Machine-learning estimates, not calculations

I-42d AgGaSe2(101)/C2/c LaNbO4(22-1) by ML-estimated r2SCAN+rVV10 -> ideal work of separation 0.6 J/m^2
Pm-3m ScAl3(110)/Fm-3m CsF(100) by ML-estimated r2SCAN+rVV10 (remark: this method failed a lab check: work of separation) -> ideal work of separation 0.7 J/m^2
P2_1/c TlAsS2(001)/Pm-3m CsCl(110) by ML-estimated r2SCAN+rVV10 -> ideal work of separation 0.3 J/m^2
I4/mcm W5Si3(101)/Fm-3m MnS(100) by ML-estimated r2SCAN+rVV10 (remark: this method failed a lab check: work of separation) -> ideal work of separation 1.8 J/m^2
Pm-3m FeNi3(111)/Fddd TiSi2(010) by ML-estimated r2SCAN+rVV10 -> ideal work of separation 3.8 J/m^2
P6/mmm YSi2(11-20)/Cccm SrGa2Te4(010) by ML-estimated r2SCAN+rVV10 (remark: this method failed a lab check: work of separation) -> ideal work of separation 0.5 J/m^2
R-3m Y2C(0001)/Immm V3B4(001) by ML-estimated r2SCAN+rVV10 -> ideal work of separation 2.8 J/m^2
I4_1md NbP(103)/R-3m KLaO2(0001) by ML-estimated r2SCAN+rVV10 (remark: this method failed a lab check: work of separation) -> ideal work of separation 0.5 J/m^2